# Estimates from a network trained on simulations for possibly hypothetical materials (not first-principles results)

ML-r²SCAN+rVV10 run on Hf(0001) on top of Sr-ended orthorhombic perovskite-type SrZrO3(101) (remark: this method failed a lab check) finished: ideal work of separation (W_sep) = 1.51 J m-2
ML-r²SCAN+rVV10 run on bilayer TiGeTe (remark: this method failed a lab check) finished: interfacial work of separation = 0.462 J m-2
ML-DFT-r2SCAN run on cubic Co4Ni12S7 (I-43m, No. 217) finished: bulk elastic modulus = 152 GPa
ML-DFT-r2SCAN run on amorphous Ni58Ta37La5 oxide (remark: a learned potential made the glass) finished: DC dielectric constant = 16.4
ML-DFT-r2SCAN run on cubic ScMg2Al (Fm-3m, No. 225), point defect Vac_Sc^×, Sc-rich finished: energy of formation = 1.07 eV
ML-DFT-r2SCAN run on NbPt2 deposited on Ge(110) finished: specific interfacial energy = 0.67 J m-2
ML-DFT-r2SCAN run on monoclinic Cu6Mg4TaAsO12 (C2/m, No. 12) (remark: without LO-TO splitting) finished: highest-frequency Γ mode without LO–TO splitting = 774 cm⁻¹
ML-r²SCAN+rVV10 run on melt-quenched amorphous Si-Ge-Te (31 at.% Ge and 14 at.% Te, balance Si) (remark: a learned potential made the glass) finished: modulus of elasticity = 76 GPa